Estimates from a network trained on simulations.

formula & theory & remark & result \\
\hline
TiO2(100) [P42/mnm]/ZnTiO3(10-14) [R-3] & ML-r2SCAN+rVV10 with HSE06 band edges & - & VBM of TiO2 relative to ZnTiO3 0.55 eV \\
Cu3VSe4(100) [P-43m]/Si(100) [Fd-3m], fit 3 & ML-r2SCAN+rVV10 with HSE06 band edges & - & VBM of Cu3VSe4 relative to Si -0.41 eV \\
AlF3(01-12) [R-3c]/Pb3O4(110) [Pbam] & ML-r2SCAN+rVV10 with HSE06 band edges & - & VBM of AlF3 relative to Pb3O4 -6.09 eV \\
GaAs(100) [F-43m]/La3TaO7(100) [Cmcm] & ML-r2SCAN+rVV10 with HSE06 band edges & - & VBM of GaAs relative to La3TaO7 3.21 eV \\
Fm-3m ZrO2(111) on P21/c TaON(100) & ML-r2SCAN+rVV10 with HSE06 band edges & - & VBM of ZrO2 relative to TaON -0.91 eV \\
Cu2ZnGeSe4(001) [I-42m]/PbTe(110) [Fm-3m] & ML-r2SCAN+rVV10 with HSE06 band edges & - & VBM of Cu2ZnGeSe4 relative to PbTe 0.04 eV \\
Pbca HfO2(011) on P-3m1 Ge2Sb2Te5(0001) & ML-r2SCAN+rVV10 with HSE06 band edges & - & VBM of HfO2 relative to Ge2Sb2Te5 -2.55 eV \\
La2O2Se(0001) [P-3m1]/La2O2Te(102) [I4/mmm], fit 2 & ML-r2SCAN+rVV10 with HSE06 band edges & - & VBM of La2O2Se relative to La2O2Te -0.96 eV \\
SrCaSi(100) [Pnma]/ZnO(10-10) [P63mc] & ML-r2SCAN+rVV10 with HSE06 band edges & - & VBM of SrCaSi relative to ZnO 2.55 eV \\
HfO2(111) [Fm-3m]/SrF2(111) [Fm-3m] & ML-r2SCAN+rVV10 with HSE06 band edges & - & VBM of HfO2 relative to SrF2 2.82 eV \\
RbNdO2(10-14) [R-3m]/RbCl(100) [Fm-3m] & ML-r2SCAN+rVV10 with HSE06 band edges & 4f levels left out & VBM of RbNdO2 relative to RbCl 2.22 eV \\
AlF3(10-14) [R-3c]/LaInO3(001) [Pnma] & ML-r2SCAN+rVV10 with HSE06 band edges & - & VBM of AlF3 relative to LaInO3 -3.77 eV \\
ZnS(110) [F-43m]/ZrCoBi(110) [F-43m], fit 2 & ML-r2SCAN+rVV10 with HSE06 band edges & - & VBM of ZnS relative to ZrCoBi -1.57 eV \\
Li3NbO4(100) [I-43m]/SrO(100) [Fm-3m] & ML-r2SCAN+rVV10 with HSE06 band edges & - & VBM of Li3NbO4 relative to SrO -1.20 eV \\
YCuS2(100) [Pnma]/PbTi3O7(001) [P21/m] & ML-r2SCAN+rVV10 with HSE06 band edges & - & VBM of YCuS2 relative to PbTi3O7 1.75 eV \\
Fm-3m NaCl(110) on I4/mmm Sr3Ti2O7(001) & ML-r2SCAN+rVV10 with HSE06 band edges & - & VBM of NaCl relative to Sr3Ti2O7 -1.74 eV \\
NaF(100) [Fm-3m]/BeO(10-10) [P63mc] & ML-r2SCAN+rVV10 with HSE06 band edges & - & VBM of NaF relative to BeO -2.11 eV \\
MgF2(110) [P42/mnm]/CdGeAs2(100) [I-42d] & ML-r2SCAN+rVV10 with HSE06 band edges & - & VBM of MgF2 relative to CdGeAs2 -6.47 eV \\
Li3TaO4(001) [C2/c]/AlAs(110) [F-43m] & ML-r2SCAN+rVV10 with HSE06 band edges & - & VBM of Li3TaO4 relative to AlAs -3.47 eV \\
P63/mmc MoSe2(0001) on I-42d ZnSiAs2(110) & ML-r2SCAN+rVV10 with HSE06 band edges & - & VBM of MoSe2 relative to ZnSiAs2 0.02 eV \\
Si3N4(10-10) [P31c]/MgNb2O6(010) [Pbcn] & ML-r2SCAN+rVV10 with HSE06 band edges & - & VBM of Si3N4 relative to MgNb2O6 2.55 eV \\
Fd-3m Si(110) on C2/c CaGa4O7(20-1) & ML-r2SCAN+rVV10 with HSE06 band edges & - & VBM of Si relative to CaGa4O7 3.12 eV \\
Fd-3m ZnGa2O4(110) on P42/mnm SnO2(100) & ML-r2SCAN+rVV10 with HSE06 band edges & - & VBM of ZnGa2O4 relative to SnO2 0.59 eV \\
Lu2Sn2O7(110) [Fd-3m]/Ga2Se3(010) [Cc] & ML-r2SCAN+rVV10 with HSE06 band edges & - & VBM of Lu2Sn2O7 relative to Ga2Se3 -2.25 eV \\